These calculated values have been blurred a little, so none is exact.

Note on Zr-doped Co at 450 K: E_seg at the most stable site with approximate r2SCAN is about -1.57 eV.
The entry for Zn-doped Ta at 800 K records the approximate r2SCAN E_seg at the most stable site as about -0.99 eV.
When Cu-doped Pt at 500 K is treated with approximate r2SCAN, the E_seg at the most stable site is 0.1 eV.
The approximate r2SCAN number for the E_seg at the most stable site of Sn-doped Ir at 800 K is -0.7 eV.
Applied to Cr-doped Ni at 650 K, approximate r2SCAN gives the E_seg at the most stable site as 0.03 eV.
Modelling As in an hcp Co matrix (T = 650 K) with approximate r2SCAN, one finds that the E_seg at the most stable site is -0.1 eV.
Method: approximate r2SCAN; property: E_seg at the most stable site; structure: F in Cu at 450 K; value: about -1.2 eV.
Next is Co in Ni at 400 K, where approximate r2SCAN puts the E_seg at the most stable site at about 0.21 eV.
Estimated E_seg at the most stable site for S-doped Pd at 700 K (approximate r2SCAN): -1.61 eV.
Approximate r2SCAN E_seg at the most stable site for Mo-doped Ag at 850 K: 0.1 eV.
Within the approximate r2SCAN approximation, the E_seg at the most stable site for W in Al at 500 K takes the value -0.54 eV.
Applied to N-doped Cu at 500 K, approximate r2SCAN gives the E_seg at the most stable site as about -0.75 eV.
Method: approximate r2SCAN; property: E_seg at the most stable site; structure: Ge in Pd at 650 K; value: about -1.00 eV.
Result for Au in Ir at 800 K, approximate r2SCAN level, E_seg at the most stable site: -1.33 eV.
Within approximate r2SCAN, the E_seg at the most stable site for Ge-doped Ru at 800 K comes to -0.94 eV.
For La-doped Pd at 800 K, the E_seg at the most stable site expected from approximate r2SCAN is about -1.19 eV.
Method: approximate r2SCAN; property: E_seg at the most stable site; structure: Ir-doped Cu at 750 K; value: about -0.24 eV.
